Machine-learning estimates, not calculations

crystal & theory & remark & work of separation [J/m²] \\
\hline
Pnma PtGe(101) on Fm-3m GeTe(111) & surrogate r2SCAN+rVV10 & this method failed a lab check: work of separation & 1.33 \\
V-terminated VB2 (0001) with a Cr (110) overlayer & surrogate r2SCAN+rVV10 & this method has passed no lab check, and failed one on pairs that react & 5.06 \\
Bi2Se3O10 (11-1)/cubic SrZrO3 (100) & surrogate r2SCAN+rVV10 & - & 1.07 \\
R-3m Ti5Al2C3(0001) on Fd-3m LaRu2(110) & surrogate r2SCAN+rVV10 & - & 4.13 \\
Pm-3m BaMoO3(100) on Fm-3m NaF(100) & surrogate r2SCAN+rVV10 & this method failed a lab check: work of separation & 0.84 \\
Ir (111)/BaZrN2 (001) & surrogate r2SCAN+rVV10 & this method failed a lab check: work of separation & 1.67 \\
cubic SrZrO3 (110)/Cu2GeS3 (010) & surrogate r2SCAN+rVV10 & - & 0.93 \\
Pnnm CuSe2(010) on C2/c SnNb2O6(100) & surrogate r2SCAN+rVV10 & this method failed a lab check: work of separation & 0.3 \\
InGaAs2 (100) [zincblende (110)]/AlInN2 (100) [wurtzite (11-20)] & surrogate r2SCAN+rVV10 & - & 1.28 \\
PrBr3 (11-20)/BeO (10-10) & surrogate r2SCAN+rVV10 & - & 0.21 \\
NbAu2 (10-10)/Mo (110) & surrogate r2SCAN+rVV10 & - & 4.88 \\
Pb(001) on KBr(110) (rock salt structure) & surrogate r2SCAN+rVV10 & this method failed a lab check: a work of adhesion's change between two substrates & 0.29 \\
Cu3TaSe4 (110)/HgF2 (100) & surrogate r2SCAN+rVV10 & - & 0.95 \\
Na (110)/Hf2Si (211) & surrogate r2SCAN+rVV10 & - & 1.17 \\
Rh (111)/TbTe (100) & surrogate r2SCAN+rVV10 & - & 2.75 \\
MnSb (10-11)/Ni (111) & surrogate r2SCAN+rVV10 & - & 3.05 \\